## ThAlSi2 (P-6m2)
ML-r2SCAN meta-GGA results
intraband plasma frequency: 4.41 eV

## Ge1 O3 Y1 (P2_1/c)
ML-r2SCAN+rVV10 results
K_0: 109 GPa